Estimates, from a fitted model

# ML-estimated Young's modulus E [GPa]; ML-estimated volume per atom V₀ [Å³]
HfNbTaVScC5 = 430 11.34
RhClO = 68 16.10
Br10Si7 = 20 30.5
RbAl4F13 = 100 12.08
LaFe2AsO [Cmcm] = 130 15.81
Nd0.9Y2.1NbO7 = 190 13.48
CdH4Si4N8 = 130 10.41
La0.68Ho2.32NbO7 [C2221] = 190 13.56